Within ML-DFT (r2SCAN), amorphous SiO2/HfO2 with an oxide layer of 75% In and 25% Y (remark: a learned potential made the glass; this method failed a lab check; the HfO2 is largely crystalline) is found to have a threshold voltage shift of -0.210 V.
Within ML-DFT (r2SCAN), BiGa31O48 (P1) is found to have an electron band mass of 0.32 mₑ.
Within ML-DFT (r2SCAN), Zn<sub>6</sub>Ni<sub>6</sub>W<sub>3</sub>Au<sub>2</sub> (P-6m2) is found to have a bulk modulus K of 185 GPa.
Within ML-r²SCAN+rVV10, non-crystalline Sn<sub>36</sub>Ge<sub>64</sub> (remark: a learned potential made the glass) is found to have a Young's modulus (Y) of 64 GPa.
a (11-1)-oriented Ca<sub>2</sub>Au<sub>2</sub>Ga surface (C2/c) was studied in ML-DFT (r2SCAN), where its H adsorption energy (r2SCAN) equals -0.39 eV.
Ca<sub>3</sub>La<sub>29</sub>Al<sub>2</sub>Pt (P6<sub>3</sub>/mmc) was studied in ML-DFT (r2SCAN), where its elastic shear modulus equals 14.7 GPa.
Zr3MoN6 (Ia-3) was studied in ML-DFT (r2SCAN), where its r2SCAN-calculated ε<sub>inf</sub> equals 12.3.
Cl on S's site in Co3YSnS2 (R-3m) was studied in ML-r²SCAN with HSE06 band edges (remark: further charges may be stable), where its trap level E<sub>t</sub> − E<sub>v</sub> (1+/0) equals 0.66 eV.